C11H15ClN2O2 (P2_1/m) was studied in ML-r2SCAN+rVV10, where its electron effective mass equals 5.7 mₑ.
Within ML-r²SCAN, As2PtSi3 (P1) is found to have an electron effective mass of 0.231 mₑ.
C18H24CuTa6O6 (P-1) was studied in ML-r2SCAN+rVV10, where its electron effective mass equals 10.4 mₑ.
Within ML-r2SCAN+rVV10, C15H12BrNO2S (P-1) is found to have an electron effective mass of 7.3 mₑ.
CsLiO2Zn (C2/c) was studied in ML-r²SCAN, where its electron effective mass equals 0.38 mₑ.
Within ML-r²SCAN, BiLi2Tl (Fm-3m) is found to have an electron effective mass of 0.148 mₑ.
Within ML-r²SCAN, CdGeSn2Te5Zn (R3m) is found to have an electron effective mass of 0.270 mₑ.
Within ML-r2SCAN+rVV10, BeCsGdTe3 (Cmcm) is found to have an electron effective mass of 0.99 mₑ.
Within ML-r²SCAN, O6P2Rb2Sr (C2/m) is found to have an electron effective mass of 0.62 mₑ.
GeNa2Se4Zn (I-42m) was studied in ML-HSE06 with spin–orbit coupling, where its electron effective mass equals 0.36 mₑ.
Within ML-r2SCAN+rVV10, Zr2TcBr6Cl12 (Pc) is found to have an electron effective mass of 20.5 mₑ.
Within ML-r²SCAN, Y2Se2O7 (Fd-3m) is found to have an electron effective mass of 0.84 mₑ.
Within ML-r²SCAN, Al5CuO9 (P-3) is found to have an electron effective mass of 8.2 mₑ.
CaHfO8P2 (C2/c) was studied in ML-r²SCAN, where its electron effective mass equals 2.9 mₑ.
Within ML-r2SCAN+rVV10, Ba4Sn2Te9 (Pbam) is found to have an electron effective mass of 0.45 mₑ.
Within ML-r2SCAN+rVV10, C2H10F2Br2O (P2_1/c) is found to have an electron effective mass of 0.80 mₑ.